Estimates from a network trained on simulations (not simulated directly).

Compound; Space group; Method; Remark; Result
non-crystalline N8Si92 (ρ = 2.431 g/cm³); -; ML-r²SCAN+rVV10; a learned potential made the glass; Young's modulus 126 GPa
triclinic Cs3In2Te4; P1; ML-r²SCANh; -; heat of formation -0.99 eV per atom